Within ML-DFT (r2SCAN), tetragonal NbSbRh (space group I4mm) is found to have an average interband dielectric loss factor ε″ over the 800–2500 nm band of 29.7.
Within ML-DFT (r2SCAN), monoclinic ScY2Rb3S6 (space group C2/m) is found to have a predicted smallest direct gap of 2.97 eV.
Within ML-r²SCAN+U, triclinic CuFe3La2P6O24 (space group P1) is found to have a volume dependence of the magnetic moment, ∂ln m/∂ln V of 0.04.
Within ML-DFT (r2SCAN), hexagonal PdSmP (space group P63/mmc) is found to have a F_vib(50 K) of 28.8 meV/atom.